Surrogate-model predictions

compound & symmetry & case & theory & remark & result \\
\hline
3C-SiC & F-43m & Si-vacancy-assisted migration of Si-site Ta, charge state +2 & ML-estimated DFT-r2SCAN & - & migration barrier 5.9 eV \\
wurtzite ZnO & P6$_3$mc & diffusion of interstitial Cu, charge state +2 & ML-predicted DFT-HSE06 & - & migration barrier 0.58 eV \\
monoclinic HfO2 & P21/c & Nb on Hf's site next to Ta on Hf's site & ML-DFT-HSE06 & - & binding energy E$_b$ (Nb$_{Hf}^{0}$ + Ta$_{Hf}^{+1}$ ⇌ (Nb$_{Hf}$-Ta$_{Hf}$)$^{+1}$, positive if bound) 0.06 eV \\
wurtzite GaN & P63mc & Sn on Ga's site next to Ti on Ga's site & ML-DFT-HSE06 & - & binding energy E$_b$ (neutral defects, positive if bound) 0.05 eV \\
2H-MoS2 & P63/mmc & F on S's site next to Sc on Mo's site & ML-predicted DFT-HSE06 & - & binding energy E$_b$ (F$_{S}^{0}$ + Sc$_{Mo}^{-2}$ ⇌ (F$_{S}$-Sc$_{Mo}$)$^{-2}$, positive if bound) 1.07 eV \\
wurtzite AlN & P63mc & Y on Al's site next to Zn on Al's site & ML-DFT-HSE06 & shallow levels aren't counted & (+1/0) CTL above the VBM 0.19 eV \\
diamond-cubic Ge & - & Te–Al defect pair (Te$_{Ge}$–Al$_{Ge}$) & ML-DFT-HSE06 & - & binding energy E$_b$ (Al$_{Ge}^{-1}$ + Te$_{Ge}^{+2}$ ⇌ (Al$_{Ge}$-Te$_{Ge}$)$^{+1}$, positive if bound) 0.84 eV \\
sapphire (Al$_2$O$_3$) & - & C–Ag defect pair (C$_{O}$–Ag$_{Al}$) & estimated DFT-HSE06 & - & binding energy E$_b$ (E$_F$ at the VBM, positive if bound) 2.02 eV \\